Input parameters for ReSiP: ML-estimated Debye temperature θ_D = 470 K
Input parameters for Nb0.99Rh0.01P0.95: ML-estimated bulk modulus B = 190 gigapascals
Input parameters for Fe2SrTi4O12: ML-estimated static dielectric constant = 51
Input parameters for C3O6Rb8: ML-estimated Debye temperature θ_D = 180 K
Input parameters for Cs1.8Rb0.2In2I6: ML-estimated energy gap = 2.00 eV
Input parameters for Ba2TiSiO6 [Fm-3m]: ML-estimated bulk modulus B = 160 gigapascals
Input parameters for Na2SiS3: ML-estimated formation energy = -1.24 eV atom⁻¹
Input parameters for MnCu: ML-estimated Debye temperature θ_D = 340 K
Input parameters for Ni0.85V1.92Nb0.08Se4: ML-estimated Debye temperature θ_D = 340 K
Input parameters for Tb2B3HS8: ML-estimated high-frequency dielectric constant = 5.2
Input parameters for Na2SnSe3 [C2/c]: ML-estimated lattice thermal conductivity = 0.63 W/(m K)
Input parameters for RbCa0.05Te0.95: ML-estimated energy gap = 0.96 eV
Input parameters for ScGa3Sb4: ML-estimated volume per atom = 28.5 Å³
Input parameters for FeIn: ML-estimated thermionic work function = 4.09 eV
Input parameters for RbTl0.756Cs0.084Cl3: ML-estimated energy gap = 4.01 eV
Input parameters for CeGa: ML-estimated formation energy = -0.56 eV atom⁻¹